Machine-learning estimates for real and hypothetical materials (not calculations)

ZnAg2F5(010) slab [Cc, #9], from the bulk band edges | ML-r2SCAN | IP 7.13 eV
MnNiCu2O4(10-1) slab [P2/m, #10], from the bulk band edges | ML-r2SCAN | IP 4.74 eV
AlInO3(101) slab [I41/acd, #142], from the bulk band edges | ML-r2SCAN | IP 6.68 eV
MgSiO3(120) slab [Pnma, #62], from the bulk band edges | ML-r2SCAN | IP 7.27 eV
YCF7 [P-3], (01-11) surface, from the bulk band edges | ML-r2SCAN | IP 10.31 eV
Al2Cs4S5(110) slab [P-1, #2], from the bulk band edges | ML-HSE06 | IP 4.17 eV
wurtzite-stannite MnCu2SiSe4(120) slab, from the bulk band edges | ML-r2SCAN | IP 5.03 eV
Na4SiS4(112) slab [P-421c, #114], from the bulk band edges | ML-r2SCAN | IP 4.46 eV
MgCN2(110) slab [I-42d, #122], from the bulk band edges | ML-HSE06 | IP 7.01 eV
Ba2CrO4 [P21/c], (10-1) surface, from the bulk band edges | ML-r²SCAN+U | IP 3.13 eV
K3ReO2C4N4(-112) slab [P-1, #2], from the bulk band edges | ML-HSE06 | IP 6.48 eV
Be2OS(110) slab [I-42d, #122], from the bulk band edges | ML-HSE06 | IP 7.11 eV
Cr4PbO11(100) slab [P21/c, #14], from the bulk band edges | ML-HSE06 | IP 8.03 eV
Ba2As2O7(100) slab [Cmc21, #36], from the bulk band edges | ML-HSE06 | IP 6.55 eV
BeHgS2(100) slab [I-42d, #122], from the bulk band edges | ML-HSE06 | IP 6.63 eV
V6Fe4Mg3O24(001) slab [P-1, #2], from the bulk band edges | ML-HSE06 | IP 8.33 eV